Hf5Rh2Zn4 (Pbam) by ML-DFT-r2SCAN → DOS at EF 0.488 per eV per atom
Fr3Re2NBr10 (I4/mmm) by ML-r²SCAN+rVV10 → density of states effective mass for electrons 5.4 m₀
Be3ZnCoSe9 (C2) by ML-r²SCAN+rVV10 and r²SCAN → largest piezoelectric shear constant d 9.0 pC/N
orthorhombic Ca2Ge by ML-DFT-r2SCAN → IIR of the strongest band 257 km/mol
Au4PbSb3 (Pm-3m) by ML-DFT-r2SCAN (remark: probably metallic, and in good metals electrons carry most of the heat) → κ_min 0.385 W/m·K
Cu2SiO3 (Imm2) by ML-DFT-r2SCAN → IIR of the strongest band 1032 km/mol
Ag3(PS4)2 (P21/c) by ML-DFT-r2SCAN → longitudinal wave velocity 3.17 km s⁻¹
Cs2YGdS4 (P-3m1) by ML-DFT-HSE06 → predicted minimum direct energy gap 3.35 eV
CaRhPd2H (P4/mmm) by ML-DFT-r2SCAN → small-sphere absorption in water over the 700–1350 nm range 6.41 μm²/μm³
Li2MnWO5 (P1) by ML-r²SCAN shifted to the HSE06 gap → long-wavelength refractive-index anisotropy 0.124
Sr2VN3 (Cmcm) by ML-DFT-r2SCAN → universal anisotropy factor AU 1.06
C7H7MnN7O (Cc) by ML-r²SCAN+rVV10 → average phonon frequency 985 cm-1